At the ML-r2SCAN+rVV10 with HSE06 band edges level, Nb3Ge(100) [Pm-3n]/BaZrN2(001) [P4/nmm] (remark: this method failed a lab check) shows a ΦBn of 0.04 eV.
At the ML-r²SCAN level, a (3 3 1)-oriented zirconium nitride surface in Fm-3m shows an E_vac − EF of 2.69 eV.
According to ML-r²SCAN, Er2ZnSi3 in Fmmm has a ΔHf of -0.66 eV atom⁻¹.
At the ML-r²SCAN level, Fr8CsRb3Ga4F24 in Pm shows an average electron effective mass of 0.46 mₑ.
According to ML-r²SCAN, MnNiP2 in Pnma has an intrinsic resistivity at 300 K of 38.7 μΩ cm.
According to ML-r²SCAN, Al6ZnIn in P6/mmm has a bulk modulus K of 76 GPa.
According to ML-r2SCAN with HSE06 band edges, a Mg interstitial defect in scandium(III) selenide in Fddd (remark: further charges may be stable) has an ε(+1/0) − Ev of 1.46 eV.
At the ML-HSEsol level, Mg3Ga2P4 in Pbam shows an estimated energy gap of 1.28 eV.
At the ML-r²SCAN level, a-Al0.4Hf0.38Si0.22OxNy (N/(N+O) = 0.24) (remark: a learned potential made the glass) shows a static k value of 12.5.
According to ML-r²SCAN, a (01-12)-oriented CaAu4In2Al surface in R-3m has an E_surf of 0.70 J/m2.
At the ML-r2SCAN+rVV10 level, single-layer MoSe2 contacted by VS2 shows an unrelaxed W_sep of 0.35 J/m2.
At the ML-r2SCAN+rVV10 level, a (1 0 0)-oriented Be2SiC2 surface in P42/nmc shows an E_surf of 2.19 J/m2.